# Values estimated by a neural network

According to ML-r2SCAN, amorphous SiO2/HfO2 with an oxide layer of 75% Pa and 25% Na (remark: a learned potential made the glass; this method failed a lab check; the HfO2 is largely crystalline) has a Vt shift of -0.54 V. According to ML-r2SCAN, the a-SiO2/a-HfO2 heterostructure with a ternary oxide interlayer of 50 cation% Ba and 50 cation% Tm (remark: a learned potential made the glass; this method failed a lab check; the HfO2 is largely crystalline) has a Vt shift of -0.89 V. According to ML-r2SCAN, amorphous SiO2/HfO2 with an oxide layer of 50% Dy and 50% W, at 3.6×10¹⁴ cations/cm² (remark: a learned potential made the glass; this method failed a lab check; the HfO2 is largely crystalline) has a Vt shift of -0.21 V. At the ML-r2SCAN level, the a-SiO2/a-HfO2 heterostructure with a ternary oxide interlayer of 75 cation% Pa and 25 cation% Y (remark: a learned potential made the glass; this method failed a lab check; the HfO2 is largely crystalline) shows a Vt shift of -0.18 V. According to ML-r2SCAN, the a-SiO2/a-HfO2 heterostructure with a ternary oxide interlayer of 75 cation% Yb and 25 cation% Eu (remark: a learned potential made the glass; this method failed a lab check; the HfO2 is largely crystalline) has a Vt shift of -0.30 V. According to ML-r2SCAN, the a-SiO2/a-HfO2 heterostructure with a ternary oxide interlayer of 75 cation% Sr and 25 cation% Be (remark: a learned potential made the glass; this method failed a lab check; the HfO2 is largely crystalline) has a Vt shift of -0.96 V. According to ML-r2SCAN, amorphous SiO2/HfO2 with a dipole layer of U oxide (remark: a learned potential made the glass; this method failed a lab check; the HfO2 is largely crystalline) has a Vt shift of -0.26 V. According to ML-r2SCAN, amorphous SiO2/HfO2 with a mixed-oxide dipole layer (50% Al, 50% Ti, 10.9×10¹⁴ cations/cm²) (remark: a learned potential made the glass; this method failed a lab check; the HfO2 is largely crystalline) has a Vt shift of 0.08 V. According to ML-r2SCAN, the a-SiO2/a-HfO2 heterostructure with a ternary oxide interlayer of 75 cation% U and 25 cation% Ga (remark: a learned potential made the glass; this method failed a lab check; the HfO2 is largely crystalline) has a Vt shift of -0.13 V. According to ML-r2SCAN, the a-SiO2/a-HfO2 heterostructure with a ternary oxide interlayer of 75 cation% Ta and 25 cation% Mg (remark: a learned potential made the glass; this method failed a lab check; the HfO2 is largely crystalline) has a Vt shift of -0.16 V. According to ML-r2SCAN, the a-SiO2/a-HfO2 heterostructure with a ternary oxide interlayer of 75 cation% Na and 25 cation% Ac (remark: a learned potential made the glass; this method failed a lab check; the HfO2 is largely crystalline) has a Vt shift of -1.41 V. At the ML-r2SCAN level, the a-SiO2/a-HfO2 heterostructure with a ternary oxide interlayer of 50 cation% Mg and 50 cation% Rb (remark: a learned potential made the glass; this method failed a lab check; the HfO2 is largely crystalline) shows a Vt shift of -1.28 V. According to ML-r2SCAN, the a-SiO2/a-HfO2 heterostructure with a ternary oxide interlayer of 75 cation% Nd and 25 cation% Hg (remark: a learned potential made the glass; this method failed a lab check; the HfO2 is largely crystalline) has a Vt shift of -0.76 V. At the ML-r2SCAN level, amorphous SiO2/HfO2 with an oxide layer of 50% C and 50% Gd (remark: a learned potential made the glass; this method failed a lab check; the HfO2 is largely crystalline) shows a Vt shift of -0.48 V. At the ML-r2SCAN level, the a-SiO2/a-HfO2 heterostructure with a ternary oxide interlayer of 50 cation% Ce and 50 cation% Y (remark: a learned potential made the glass; this method failed a lab check; the HfO2 is largely crystalline) shows a Vt shift of -0.45 V. According to ML-r2SCAN, the a-SiO2/a-HfO2 heterostructure with a ternary oxide interlayer of 75 cation% Mg and 25 cation% Tl (remark: a learned potential made the glass; this method failed a lab check; the HfO2 is largely crystalline) has a Vt shift of -0.61 V. At the ML-r2SCAN level, amorphous SiO2/HfO2 with an oxide layer of Th, at 3.6×10¹⁴ cations/cm² (remark: a learned potential made the glass; this method failed a lab check; the HfO2 is largely crystalline) shows a Vt shift of -0.41 V. At the ML-r2SCAN level, the a-SiO2/a-HfO2 heterostructure with a ternary oxide interlayer of 75 cation% Rb and 25 cation% Ca (remark: a learned potential made the glass; this method failed a lab check; the HfO2 is largely crystalline) shows a Vt shift of -1.92 V. According to ML-r2SCAN, the a-SiO2/a-HfO2 heterostructure with a ternary oxide interlayer of 50 cation% B and 50 cation% Dy (remark: a learned potential made the glass; this method failed a lab check; the HfO2 is largely crystalline) has a Vt shift of -0.26 V. At the ML-r2SCAN level, the a-SiO2/a-HfO2 heterostructure with a ternary oxide interlayer of 75 cation% Ti and 25 cation% Dy (remark: a learned potential made the glass; this method failed a lab check; the HfO2 is largely crystalline) shows a Vt shift of -0.12 V. According to ML-r2SCAN, the a-SiO2/a-HfO2 heterostructure with a ternary oxide interlayer of 75 cation% Eu and 25 cation% Pa (remark: a learned potential made the glass; this method failed a lab check; the HfO2 is largely crystalline) has a Vt shift of -0.31 V. At the ML-r2SCAN level, the a-SiO2/a-HfO2 heterostructure with a ternary oxide interlayer of 75 cation% Nb and 25 cation% Eu (remark: a learned potential made the glass; this method failed a lab check; the HfO2 is largely crystalline) shows a Vt shift of -0.21 V. At the ML-r2SCAN level, the a-SiO2/a-HfO2 heterostructure with a ternary oxide interlayer of 75 cation% Ta and 25 cation% Hg (remark: a learned potential made the glass; this method failed a lab check; the HfO2 is largely crystalline) shows a Vt shift of -0.52 V. At the ML-r2SCAN level, the a-SiO2/a-HfO2 heterostructure with a ternary oxide interlayer of 75 cation% Po and 25 cation% P (remark: a learned potential made the glass; this method failed a lab check; the HfO2 is largely crystalline) shows a Vt shift of -0.98 V.